These calculated values have been blurred a little, so none is exact.

Density functional theory with approximate HSE06 puts the binding energy of the complex (positive means attraction) for EF = Ev + Eg/2 for P on Ge's site next to interstitial H in diamond-cubic Ge (Fd-3m) at about 0.64 eV.
The ΔE_seg (Si0.75Ge0.25 bulk → interface) for interstitial Na at the Si/Si0.75Ge0.25(001) interface (impurity sheet density 1.66×10¹⁴ cm⁻²) (remark: the alloy is an ordered stand-in), according to approximate HSE06, is about 0.1 eV.
The approximate HSE06 value of the trap level Et − Ev (0/−) for Li_Zn-Mg_Zn in wurtzite zinc oxide is about 0.27 eV.
Within approximate r2SCAN, the impurity energy at the interface relative to the Si interior for Br in an interfacial interstitial site of the Si0.75Ge0.25/Si(110) heterostructure (impurity sheet density 0.6×10¹⁴ cm⁻²) (remark: another sort of site lies lower; the alloy is an ordered stand-in) comes to -0.2 eV.
The short answer is that the approximate HSE06 2D migration barrier in the (0 0 1) plane for Ge migration by the interstitial mechanism in BN (P63/mmc, hexagonal, charge +2) is 0.35 eV.
If approximate r2SCAN+rVV10 with HSE06 band edges is used for a vertical PtSSe/WTeS heterostructure of monolayers (remark: this method failed a lab check: barrier for holes), the resulting barrier height for holes going from the bottom layer to the top layer is about -0.23 eV.
